Surrogate-model predictions

Q: What does surrogate r2SCAN+rVV10 give for LaInO3(001) covered by CoGa(110) (remark: this method failed a lab check: work of separation)?
A: The work of separation W_sep is 1.71 J/m2.

Q: What does surrogate r2SCAN+rVV10 give for GaP(110) covered by ScPdSb(110)?
A: The work of separation W_sep is 1.35 J/m2.

Task: estimate the surrogate r2SCAN+rVV10 result for Be(0001) on Si-terminated Mo3Si(110) (remark: this method has passed no lab check, and failed one on pairs that react).
Answer: work of separation W_sep 2.78 J/m2

Q: What does surrogate r2SCAN+rVV10 give for CrO2(100) covered by Bi3Se4(0001)?
A: The work of separation W_sep is 0.56 J/m2.

Task: estimate the surrogate r2SCAN+rVV10 result for P4/mmm CoPt(100) on I-42d ZnCN2(110) (remark: this method failed a lab check: work of separation).
Answer: work of separation W_sep 1.11 J/m2

Q: What does surrogate r2SCAN+rVV10 give for P63/mmc ZrNi3(10-10) on Pnma SnS(100) (remark: this method failed a lab check: work of separation)?
A: The work of separation W_sep is 1.97 J/m2.

Q: What does surrogate r2SCAN+rVV10 give for Au(111) on corundum-structured In2O3(11−20) (remark: this method failed a lab check: a work of adhesion's change between two substrates)?
A: The work of separation W_sep is 0.98 J/m2.

Q: What does surrogate r2SCAN+rVV10 give for Pm-3m FeCo(110) on Im-3m Ta(110)?
A: The work of separation W_sep is 5.23 J/m2.

Task: estimate the surrogate r2SCAN+rVV10 result for MgF2(110) covered by TiIr3(110) (remark: this method failed a lab check: work of separation).
Answer: work of separation W_sep 0.79 J/m2

Task: estimate the surrogate r2SCAN+rVV10 result for R-3 Pd20Te7(11-20) on Im-3m Na(110).
Answer: work of separation W_sep 1.46 J/m2

Task: estimate the surrogate r2SCAN+rVV10 result for Fm-3m SrTe(100) on Cmcm Gd3NbO7(010).
Answer: work of separation W_sep 0.57 J/m2

Task: estimate the surrogate r2SCAN+rVV10 result for Sr2B2O5(100) covered by CuGaS2(101).
Answer: work of separation W_sep 1.23 J/m2

Q: What does surrogate r2SCAN+rVV10 give for K2UO4(001) covered by K2S(110)?
A: The work of separation W_sep is 0.29 J/m2.

Q: What does surrogate r2SCAN+rVV10 give for Cu2CdSiTe4(110) covered by ThN(100) (remark: this method failed a lab check: work of separation)?
A: The work of separation W_sep is 1.14 J/m2.

Q: What does surrogate r2SCAN+rVV10 give for Fm-3m PaAs(100) on Pnnm PtGe2(110)?
A: The work of separation W_sep is 1.72 J/m2.

Q: What does surrogate r2SCAN+rVV10 give for Mg2Sn(110) covered by tetragonal BaTiO3(100)?
A: The work of separation W_sep is 1.19 J/m2.

Q: What does surrogate r2SCAN+rVV10 give for Ir2P(111) covered by Mg(10-10)?
A: The work of separation W_sep is 2.92 J/m2.

Task: estimate the surrogate r2SCAN+rVV10 result for Zn(0001) covered by CoPt(101).
Answer: work of separation W_sep 3.27 J/m2

Task: estimate the surrogate r2SCAN+rVV10 result for P63/mmc Zr(10-11) on P6/mmm AlB2(10-12).
Answer: work of separation W_sep 5.15 J/m2

Q: What does surrogate r2SCAN+rVV10 give for hexagonal MoTe2(0001) covered by Bi2Ir2O7(111) (remark: this method failed a lab check: work of separation)?
A: The work of separation W_sep is 0.66 J/m2.

Q: What does surrogate r2SCAN+rVV10 give for InTe(111) covered by Cu3Al(100)?
A: The work of separation W_sep is 1.43 J/m2.

Q: What does surrogate r2SCAN+rVV10 give for La(001) on InTaO4(−111) (remark: this method failed a lab check: a work of adhesion's change between two substrates)?
A: The work of separation W_sep is 2.88 J/m2.

Q: What does surrogate r2SCAN+rVV10 give for PtSe2(0001) covered by FeNi3(111)?
A: The work of separation W_sep is 1.77 J/m2.

Task: estimate the surrogate r2SCAN+rVV10 result for Mg2Sn(111) covered by NbAs(001) (remark: this method failed a lab check: work of separation).
Answer: work of separation W_sep 2.18 J/m2